Machine-learning estimates, not calculations

With ML-HSE06, we obtain for a nearest-neighbor pair of a copper atom at an interstitial site and zirconium in place of one silicon atom in orthorhombic Si2N2O (remark: shallow levels aren't counted) a transition level below conduction band (+2/+1) of 5.94 eV.
With ML-predicted HSE06, we obtain for the first-neighbour pair formed by As substituting for O and Sc occupying one La site in A-La2O3 (remark: shallow levels aren't counted) a +5/+3 level below the conduction band minimum of 3.51 eV.
Calculations on the nearest-neighbour configuration of Al on the C sublattice and one F atom in an interstitial position in diamond with ML-estimated HSE06 (remark: shallow levels aren't counted) yield a ε(0/-1) measured down from the conduction band edge of 3.62 eV.
With ML-HSE06, we obtain for the Be_i-K_i pair in HfZrO4 in Pc (an ordered alloy) (remark: shallow levels aren't counted) a transition level below conduction band (-2/-3) of 0.07 eV.
Calculations on Al in place of one Si atom paired with substitutional C on the Si sublattice in hafnon (HfSiO4) with ML-estimated HSE06 (remark: shallow levels aren't counted) yield a transition level below conduction band (+2/+1) of 7.05 eV.
Calculations on a complex of Lu replacing a Zn atom and a Zn atom at an interstitial site in wurtzite ZnO with ML-HSE06 (remark: shallow levels aren't counted) yield a charge transition level (+3/+1) below the conduction band minimum of 0.32 eV.
Calculations on a complex of Se in place of one Si atom and an O interstitial in 4H-SiC in P63mc with ML-HSE06 (remark: shallow levels aren't counted) yield a +2/0 thermodynamic level below the CBM of 1.83 eV.
Calculations on the vanadium interstitial complexed with a substitutional O atom in germanium with ML-estimated HSE06 (remark: shallow levels aren't counted) yield a transition level below conduction band (0/-1) of 0.19 eV.
With ML-HSE06, we obtain for a nearest-neighbor pair of Te substituting for N and P in place of one N atom in wurtzite GaN (remark: shallow levels aren't counted) a +2/+1 level below the conduction band minimum of 2.66 eV.
With ML-HSE06, we obtain for substitutional Sn on the Si sublattice paired with interstitial Mn in silicon (remark: shallow levels aren't counted) a +2/+1 transition level relative to the CBM (downward) of 0.8 eV.
Calculations on Zn on In's site next to interstitial Mn in bixbyite In2O3 in Ia-3 with estimated HSE06 (remark: shallow levels aren't counted) yield a +1/0 thermodynamic level below the CBM of 0.12 eV.
Calculations on B replacing an In atom paired with a C interstitial in zinc-blende InP with surrogate HSE06 (remark: shallow levels aren't counted) yield a depth of the +2/+1 level below the CBM of 0.7 eV.
With ML-estimated HSE06, we obtain for a Li atom at an interstitial site beside substitutional Ag on the B sublattice in h-BN (remark: shallow levels aren't counted) a charge transition level (0/-1) below the conduction band minimum of 3.84 eV.